Output of a DFT surrogate (not calculations):

- Tm2Ni2Ir4Rh (Pmmn): ML-DFT (r2SCAN) smallest principal plasma frequency 2.74 eV
- Ca10Cu4AgGe (P3c1): ML-DFT (r2SCAN) smallest principal plasma frequency 1.98 eV
- CoSbTe (P21/c): ML-DFT (r2SCAN) smallest principal plasma frequency 1.31 eV
- ScIrRhSi3 (I4/mmm): ML-DFT (r2SCAN) smallest principal plasma frequency 2.85 eV
- ScMn6Mg4Si2 (P6/mmm): ML-DFT (r2SCAN) smallest principal plasma frequency 1.76 eV
- Y2Sc3Ga4Sn (P-4m2): ML-DFT (r2SCAN) smallest principal plasma frequency 1.87 eV
- Ca6Pd5Zr (Immm): ML-DFT (r2SCAN) smallest principal plasma frequency 2.63 eV
- LiLa2Ag2Sn15Pt (R-3m): ML-DFT (r2SCAN) smallest principal plasma frequency 3.00 eV
- Sr6RhAg (P-31c): ML-DFT (r2SCAN) smallest principal plasma frequency 1.78 eV
- Ag4InAl2 (P3m1): ML-DFT (r2SCAN) smallest principal plasma frequency 5.73 eV
- Nb2AuSn (P4/mmm): ML-DFT (r2SCAN) smallest principal plasma frequency 3.84 eV
- Ba2CuAg (Pmc21): ML-DFT (r2SCAN) smallest principal plasma frequency 2.09 eV